About these data: all values are estimated by a machine-learned model of the named method and are neither calculated nor measured. Some random noise has been added.

When Cl at an interstitial site bound to the As2V complex in Si (Fd-3m) (remark: all defects neutral) is treated with surrogate HSE06, the incremental interstitial binding energy is about 3.7 eV.
Evaluating the association energy (energy released on pairing, with all species neutral) for the nearest-neighbour pair of Nb occupying one Si site and an extra H atom between lattice sites in SiGe, ordered as zinc blende (the real alloy is random) with surrogate HSE06 gives 1.45 eV.
Q: What is the surrogate HSE06 binding energy (drop in energy from two distant neutral defects to one neutral pair) for an interstitial Fe atom directly beside Si at a site normally held by Ge in Ge (Fd-3m)? A: 0.3 eV.
[surrogate HSE06] The neutral-pair binding energy for Ag at an interstitial site as a nearest neighbour of an interstitial Ag atom in SiGe is 0.83 eV.
For the nearest-neighbour configuration of Na at an interstitial site and a single Zr interstitial in SiGe (F-43m), the surrogate HSE06 binding energy (energy released when two neutral defects form a neutral pair) is about 0.8 eV.
At the surrogate HSE06 level, the defect binding energy (pair and separate parts all uncharged, positive means bound) for the first-neighbour pair formed by an interstitial S atom and vanadium at an interstitial site in SiGe, ordered as zinc blende (the real alloy is random) is 1.5 eV.
The surrogate HSE06 result for the pair binding energy (energy of the isolated neutral defects minus that of the neutral pair) of a substitutional Cl atom and a single Pd interstitial in adjacent positions in the silicon lattice is 2.2 eV.
For the dopant-decorated vacancy Sn3SbV in germanium, the surrogate HSE06 total binding energy (fully separated minus clustered, neutral charge states throughout) is about 3.1 eV.
With exchange and correlation described by surrogate HSE06, the pair stabilization energy (energy saved by combining two neutral defects into a neutral complex) for one N atom in an interstitial position directly beside substitutional Se on the Si site in SiGe, ordered as zinc blende (the real alloy is random) is 1.4 eV.
Method: surrogate HSE06; property: attachment energy (one extra neutral interstitial joining a neutral cluster, positive if bound); structure: the vanadium interstitial bound to a vacancy whose nearest neighbours include three As in Si; value: 2.2 eV.
Question: For a vacant site bordered by one Se and three Te in substitutional positions in silicon, what is the total binding energy (energy released on assembling the neutral cluster from isolated neutral defects) in surrogate HSE06? Answer: about 11.3 eV.
